Output of a DFT surrogate for materials that may not exist (not first-principles results):

Ra3Sn2S7 in P6_3 by ML-r2SCAN+rVV10 shifted to the HSE06 gap → birefringence at 589 nm 0.032